Estimates, from a fitted model

For each compound: ML-estimated elastic constant c33 [gigapascals]; ML-estimated enthalpy of formation [eV atom⁻¹]; ML-estimated Debye temperature θ_D [K]; ML-estimated average volume per atom [Å³]; ML-estimated thermal conductivity [W/(cm K)]
Ti3Sn3OsS14 is 64 -0.87 275 20.7 0.0184
BaInSbSeS4 is 59 -0.98 208 26.9 0.0074
Sr(HO)2 is 35.5 -2.01 337 11.96 0.081
RbAlS2 is 43.4 -1.57 218 27.2 0.0166
SrFeF4 is 87 -3.31 357 14.37 0.0164
BAsS4 is 29.8 -0.30 241 21.7 0.0445
Sc3Mn3Al7Pd5 (P63/mmc) is 200 -0.70 373 16.06 0.164
Ag3NaCr2O8 is 92 -1.29 258 13.86 0.0092
TlFe0.85Co0.15S3 is 49.6 -0.41 201 22.9 0.0152
HfTl4SiSe2O12 is 72 -1.68 225 16.46 0.0091
Tl1.8Li0.2Se is 32.8 -0.42 106 29.3 0.00405
YB2W2C is 425 -0.47 469 12.36 0.230
Y5Sn2 is 102 -0.63 260 28.9 0.0158
S0.01Te0.99 is 70 -0.02 151 34.1 0.0177
germanium carbide is 405 0.12 741 11.92 5.4
KLa2NiI9 is 24.5 -1.37 117 40.2 0.0052
Ce4Mg2As3P4 is 113 -1.28 293 23.2 0.0205
LuNi2B1.84Mg0.16C is 289 -0.51 384 10.76 0.214
N0.9O0.1 is 15.7 0.58 188 14.22 0.0204
Sr(LiO)2 (P-3m1) is 159 -2.45 549 12.04 0.065
Sr4B6IF25 is 61 -3.44 303 13.39 0.0143
ruthenium carbide (P63mc) is 630 0.16 563 9.92 0.70
Rb4Si2PbO7 is 76 -2.38 257 18.42 0.0085
NbPd2Si2 is 289 -0.63 337 14.47 0.176